- S4CuN2 (space group R-3m): ML-DFT-HSE06 predicted Eg 0.00 eV
- Ba0.5Ca0.5SnO3/PbHfO3 heterojunction grown on KNbO3(001): an ML model of a dielectric-dependent hybrid + SOC (remark: this method failed a lab check) valence band offset (Ba0.5Ca0.5SnO3 relative to PbHfO3) -1.43 eV
- CaHfO3/SrSnO3 heterojunction grown on PbSn0.75Ti0.25O3(001): an ML model of a dielectric-dependent hybrid + SOC (remark: this method failed a lab check) conduction band offset (SrSnO3 relative to CaHfO3) -2.68 eV
- MgB2(10-10) [P6/mmm]/Si(100) [Fd-3m] interface, coincidence cell 3: ML-r2SCAN+rVV10 (remark: this method failed a lab check) work of separation W_sep 3.28 J/m^2